Estimated by a model fitted to DFT

compound, case, method, result
germanium (Ge), substitutional vanadium complexed with substitutional Zn, estimated DFT-HSE06, pairing energy (isolated defects minus complex) for (vanadium_Ge-Zn_Ge)⁻ formed from vanadium_Ge⁺ + Zn_Ge²⁻ 0.91 eV
4H-silicon carbide, B_Si-Feᵢ, surrogate DFT-HSE06, pairing energy (isolated defects minus complex) for (B_Si-Feᵢ)⁺ formed from B_Si⁻ + Feᵢ²⁺ 2.37 eV